ML estimates for materials that may not exist (not simulated directly):

When Si (100) with a Pt2Ge overlayer, with interfacial Sb is calculated with ML-r2SCAN, the interfacial energy is -0.21 J m-2.
When α-Ga2O3 (0001) with a PtGe overlayer is calculated with ML-r2SCAN, the interfacial energy is 1.38 J m-2.
When Cd2SeTe (001) with a NbCrN overlayer is calculated with ML-r2SCAN, the interfacial energy is 0.04 J m-2.
We ran ML-r2SCAN on O-terminated diamond (100) with a Hf2Ga overlayer and found that its interfacial energy is -5.56 J m-2.
When Ge (110) with a TiZn3 overlayer is calculated with ML-r2SCAN, the interfacial energy is 0.63 J m-2.
We ran ML-r2SCAN on Ni4B3 on 6H-SiC(0001) and found that its interfacial energy is 1.68 J m-2.
We ran ML-r2SCAN on YGe on AlGaSb2(001) and found that its interfacial energy is 0.08 J m-2.
When GaN (0001) with a LaSi overlayer is calculated with ML-r2SCAN, the interfacial energy is 0.74 J m-2.
We ran ML-r2SCAN on ScB2 on GaN(0001) and found that its interfacial energy is -0.51 J m-2.
We ran ML-r2SCAN on RuSb on Si(001), with segregated P and found that its interfacial energy is 0.10 J m-2.
When Cd2SeTe (001) with a TaNi2 overlayer is calculated with ML-r2SCAN, the interfacial energy is 1.06 J m-2.
When GaN (0001) with a Mg5Ga2 overlayer is calculated with ML-r2SCAN, the interfacial energy is 0.77 J m-2.
When GaAs (100) with a Be overlayer is calculated with ML-r2SCAN, the interfacial energy is 1.67 J m-2.
We ran ML-r2SCAN on Ge (111) with a Nb2Se overlayer and found that its interfacial energy is 0.39 J m-2.
We ran ML-r2SCAN on GaSb (100) with a Ti2Pd overlayer and found that its interfacial energy is 0.39 J m-2.
We ran ML-r2SCAN on GaP (100) with an ErSb overlayer and found that its interfacial energy is 0.45 J m-2.
When AlN (10-10) with a C49-TiSi2 overlayer is calculated with ML-r2SCAN, the interfacial energy is 2.07 J m-2.
We ran ML-r2SCAN on Ti2AlC on Si(111), with segregated F and found that its interfacial energy is -1.48 J m-2.
We ran ML-r2SCAN on H-terminated diamond (111) with a TiCu2Al overlayer and found that its interfacial energy is 0.76 J m-2.
We ran ML-r2SCAN on Ni3Sn4 on CdS(10-10) and found that its interfacial energy is 0.81 J m-2.
When diamond (111) with a Be overlayer is calculated with ML-r2SCAN, the interfacial energy is 3.11 J m-2.
We ran ML-r2SCAN on BAs (110) with a Ta2AlC overlayer and found that its interfacial energy is 0.84 J m-2.
When AlN (10-10) with a Nb5Si3 overlayer is calculated with ML-r2SCAN, the interfacial energy is 2.67 J m-2.
When Si (100) with a RhSb overlayer, with interfacial Pd is calculated with ML-r2SCAN, the interfacial energy is 0.15 J m-2.